Machine-learning estimates, not calculations

Q: What does ML-HSE06 give for S occupying one O site directly beside the P_Hf substitutional defect in monoclinic HfO2 in P21/c (remark: shallow levels aren't counted)?
A: The +1/-1 level relative to the VBM is 4.22 eV.